Estimates, from a fitted model

Columns: ML-estimated band gap energy [electron-volts]; ML-estimated melting point [K]; ML-estimated static dielectric constant; ML-estimated formation energy [eV per atom]; ML-estimated shear modulus [GPa]
GdAlS3: 3.0 1500 17.7 -1.85 36.0
BaBiReO$_6$ (barium bismuth rhenium oxide): 2.5 1300 28.8 -1.99 29.3
NaScGeTe4: 0.72 950 16.5 -0.79 10.5
Ru$_{11}$Ag$_2$O$_{30}$: 0.21 1300 20.4 -0.93 62
GeS$_{0.06}$Se$_{0.94}$: 1.2 850 22.1 -0.28 19.6
VCl2.7OF0.3: 2.3 350 4.99 -1.58 6.8
GaAg$_5$Se$_4$ (gallium silver selenide): 1.0 1100 13.5 -0.27 14.4
La$_{0.1}$Gd$_{0.9}$Fe$_2$BiO$_6$: 2.0 1600 44.9 -2.14 65
BaSc$_2$Te$_4$ (barium scandium telluride): 1.0 1600 17.6 -1.60 23.2
Al$_{0.03}$SbIn$_{0.97}$: 0.26 810 16.8 -0.15 22.3
ZnHgS0.01O1.99: 2.4 1200 9.4 -1.05 21.7
CuMoO2: 2.0 1700 10.7 -1.45 54
Na$_4$Ge$_3$B$_6$O$_{17}$: 5.4 1200 6.5 -2.41 49.1
Sn$_{0.75}$Ca$_{0.25}$Se (tin calcium selenide): 0.77 1200 56 -0.84 24.1
CsZn2GaSe4 (cesium zinc gallium selenide): 2.7 1300 8.7 -1.00 15.8
AlIn2Sb3: 0.80 900 14.8 -0.19 25.0
In$_2$AgLiSiS$_6$: 2.8 1200 9.2 -0.81 17.7
AlAsSe$_4$: 1.8 870 9.9 -0.46 11.1
Sr$_2$Mn$_3$O$_8$ (strontium manganese oxide): 1.7 1800 13.2 -2.42 57
ordered MgSb$_{0.5}$P$_{1.5}$: 1.7 1100 11.6 -0.45 22.7
BiSBr$_{0.4}$Cl$_{0.6}$: 1.9 800 43.4 -0.66 14.4
BaCuO$_2$ (barium copper oxide): 1.4 1600 14.4 -1.87 37.7
Co$_2$O$_3$ (cobalt oxide): 1.5 1800 12.6 -1.27 113
Mn0.8V2Co0.2O4: 1.4 1900 13.3 -2.42 52